# Neural-network predictions for real and hypothetical materials (not simulated directly)

Gd2CoIrO6 in P21/c by ML-PBEsol+U (remark: without LO-TO splitting) → highest zone-center phonon 639 cm⁻¹
a-Ge-Zr-Ba-O (cation ratio Ge:Zr:Ba = 48:42:10) by ML-r2SCAN+rVV10 (remark: a learned potential made the glass) → formation energy -2.69 eV/atom
film of lithium cobalt oxide (10-14) on K2MgH4(001) by ML-r2SCAN+rVV10 with HSE06 band edges → valence offset (film less substrate) 0.23 eV
BaZn11Fe8O24 in Cm by ML-r2SCAN+U → bulk modulus 137 GPa
film of CaMg2Sb2(0001) on potassium hexachloroplatinate (111) by ML-r2SCAN+rVV10 with HSE06 band edges → valence offset (film less substrate) 2.41 eV
triclinic RbC4O3SF9 in P-1, no. 2 by ML-r2SCAN+rVV10 → hole mass 15.8 m_e
monoclinic Sn4In2Mn3Hf12 in Pm, no. 6 by ML-r2SCAN+rVV10 → formation energy -0.28 eV per atom
V3Pd on silicon(001) by ML-r²SCAN → interface energy 0.23 J/m²
rhombohedral PdZnSr3O6 in R-3c, no. 167 by ML-r2SCAN0 → predicted band gap 4.93 eV
Ba22Sr6Ga2Ni3Ru2 in C2/m by ML-r²SCAN → predicted band gap 0.00 eV
tetragonal PdCuInF6 in P4_2nm, no. 102 by ML-r²SCAN (remark: without LO-TO splitting) → highest zone-center phonon 473 cm⁻¹
a-Si23.5Sr9.9Mg6.4O54.2N6 by an ML model of a learned potential → density 3.11 g/cm³